Learned estimates of DFT results for real and hypothetical materials (not calculations):

[ML-r²SCAN+U] TaFeCu2O6 in R3, at 300 K: κ_lat without phonon-isotope scattering = 5.0 W/mK
[ML-r²SCAN] BSb in P63mc, at 300 K: κ_lat without phonon-isotope scattering = 217 W/mK
[ML-r²SCAN+U] Ti3Ca3Se2O12 in P212121, at 300 K: κ_lat without phonon-isotope scattering = 1.85 W/mK
[ML-r²SCAN+rVV10] Cs2SiBr6 in Fm-3m, at 300 K: κ_lat without phonon-isotope scattering = 0.66 W/mK
[ML-r²SCAN+rVV10] Bi3SnGa3AlSe10 in P-3m1, temperature: 300: isotropic average of the lattice thermal conductivity tensor at room temperature without isotopic disorder (phonon Boltzmann equation, r2SCAN meta-GGA) = 1.55 W/mK
[ML-r²SCAN] AgCaSF in P4/nmm: isotropic average of the lattice thermal conductivity tensor at room temperature without isotopic disorder (phonon Boltzmann equation, r2SCAN meta-GGA) = 1.44 W/mK
[ML-r²SCAN] PdSr2O3 in C2/c: isotropic average of the lattice thermal conductivity tensor at room temperature without isotopic disorder (phonon Boltzmann equation, r2SCAN meta-GGA) = 2.84 W/mK
[ML-r²SCAN] K3HfSe8 in P4/mmm, at 300 K: κ_lat without phonon-isotope scattering = 0.60 W/mK
[ML-r²SCAN] BeZn3S4 in C2221, temperature: 300: isotropic average of the lattice thermal conductivity tensor at room temperature without isotopic disorder (phonon Boltzmann equation, r2SCAN meta-GGA) = 17.6 W/mK
[ML-r²SCAN] C24H32Lu2O22 in P-1, at 300 K: κ_lat without phonon-isotope scattering = 1.33 W/mK
[ML-r²SCAN+rVV10] Sb6Sn3Se14 in P3: isotropic average of the lattice thermal conductivity tensor at room temperature without isotopic disorder (phonon Boltzmann equation, r2SCAN meta-GGA) = 0.70 W/mK
[ML-r²SCAN+rVV10] LiRb2P in P63/mmc, at 300 K: κ_lat without phonon-isotope scattering = 1.60 W/mK